Formula; Theory; Valence offset (film less substrate) [eV]
P-3m1 CaZn2P2(0001) on Fd-3m Si(100), fit 2; ML-r2SCAN+rVV10 with HSE06 band edges; 0.0